Surrogate-model predictions

compound & space group & system & method & Eb for neutral defects (positive if bound) [eV] \\
\hline
monoclinic HfO2 & P2_1/c & vacancy on the O sublattice adjacent to Li at the Hf position (V(O)–Li(Hf)) & ML-DFT-HSE06 & 6.77 \\